Neural-network predictions:

ML-r2SCAN shifted to the HSE06 gap run on Cs2Na3Ag3P8O24 (space group P21) finished: birefringence at 589 nm = 0.0138
ML-r2SCAN+rVV10 shifted to the HSE06 gap run on Si22H12Cl2N2O (space group P-1, triclinic) finished: birefringence at 589 nm = 0.39
ML-r2SCAN+U shifted to the HSE06 gap run on CsNaWI6 (space group P-31c, trigonal) finished: birefringence at 589 nm = 0.116
ML-r2SCAN shifted to the HSE06 gap run on Tl3Ag3V2S8 (space group C2) finished: birefringence at 589 nm = 0.214
ML-r2SCAN+U shifted to the HSE06 gap run on CaTiGa(PO4)3 (space group P2_1/m, monoclinic) finished: birefringence at 589 nm = 0.034
ML-r2SCAN shifted to the HSE06 gap run on CoO2 (space group R-3c, rhombohedral) finished: birefringence at 589 nm = 0.90
ML-r2SCAN+rVV10 shifted to the HSE06 gap run on Rb3SnAsS7 (space group P-1) finished: birefringence at 589 nm = 0.227
ML-r2SCAN+U shifted to the HSE06 gap run on Bi2NiO5 (space group P2_12_12_1, orthorhombic) finished: birefringence at 589 nm = 0.46
ML-r2SCAN shifted to the HSE06 gap run on FrBiF4 (space group Cmcm) finished: birefringence at 589 nm = 0.031
ML-r2SCAN+U+rVV10 shifted to the HSE06 gap run on Mn2WOCl5 (space group I4mm) finished: birefringence at 589 nm = 0.091
ML-r2SCAN+rVV10 shifted to the HSE06 gap run on C19H13BF2Bi2O2 (space group Cc) finished: birefringence at 589 nm = 0.29
ML-r2SCAN shifted to the HSE06 gap run on Li6WN4 (space group P6_3/mcm, hexagonal) finished: birefringence at 589 nm = 0.107
ML-r2SCAN+rVV10 shifted to the HSE06 gap run on C15H10SbF2NO (space group P-1, triclinic) finished: birefringence at 589 nm = 0.61
ML-r2SCAN shifted to the HSE06 gap run on Rb3Ca(PO4)2 (space group C2/m, monoclinic) finished: birefringence at 589 nm = 0.72
ML-r2SCAN+U shifted to the HSE06 gap run on Co6AgTe2Mo2O17 (space group P1) finished: birefringence at 589 nm = 0.103
ML-r2SCAN+rVV10 shifted to the HSE06 gap run on ordered K0.5Rb0.5Br (space group P4/mmm, tetragonal) finished: birefringence at 589 nm = 0.0010
ML-r2SCAN+U shifted to the HSE06 gap run on Fr3Zn2NiF9 (space group P-3m1) finished: birefringence at 589 nm = 0.0011
ML-r2SCAN shifted to the HSE06 gap run on LaP2 (space group Cc, monoclinic) finished: birefringence at 589 nm = 0.49
ML-r2SCAN shifted to the HSE06 gap run on KGeN4HO5 (space group Cc, monoclinic) finished: birefringence at 589 nm = 0.140
ML-r2SCAN shifted to the HSE06 gap run on BaGaSiN3 (space group P21) finished: birefringence at 589 nm = 0.057
ML-r2SCAN+rVV10 shifted to the HSE06 gap run on ordered CdS0.75Se0.25 (space group Pmm2, orthorhombic) finished: birefringence at 589 nm = 0.0116
ML-r2SCAN shifted to the HSE06 gap run on Ca3Tm4O9 (space group R32, rhombohedral) finished: birefringence at 589 nm = 0.0245
ML-r2SCAN+rVV10 shifted to the HSE06 gap run on AuSBr (space group Pnma, orthorhombic) finished: birefringence at 589 nm = 1.31
ML-r2SCAN+rVV10 shifted to the HSE06 gap run on ordered Ba0.8Sr0.2Br2 (space group I4/m, tetragonal) finished: birefringence at 589 nm = 0.0010
ML-r2SCAN+rVV10 shifted to the HSE06 gap run on Rb5Ni3B3Se13 (space group P-1, triclinic) finished: birefringence at 589 nm = 0.71
ML-r2SCAN+rVV10 shifted to the HSE06 gap run on Cs2PdAs2 (space group Cmcm, orthorhombic) finished: birefringence at 589 nm = 1.06
ML-r2SCAN+rVV10 shifted to the HSE06 gap run on NaSbS3 (space group R-3) finished: birefringence at 589 nm = 0.244
ML-r2SCAN shifted to the HSE06 gap run on Zn2Zr3O8 (space group R-3m, rhombohedral) finished: birefringence at 589 nm = 0.122
ML-r2SCAN shifted to the HSE06 gap run on Li3Hg2PaSe6 (space group C2/m, monoclinic) finished: birefringence at 589 nm = 0.37
ML-r2SCAN+rVV10 shifted to the HSE06 gap run on NbAs15 (space group P-1, triclinic) finished: birefringence at 589 nm = 0.59
ML-r2SCAN+U shifted to the HSE06 gap run on K2Fe(CO3)(AsO4) (space group P21/m) finished: birefringence at 589 nm = 0.108
ML-r2SCAN+rVV10 shifted to the HSE06 gap run on WGeS3 (space group Pnma, orthorhombic) finished: birefringence at 589 nm = 0.76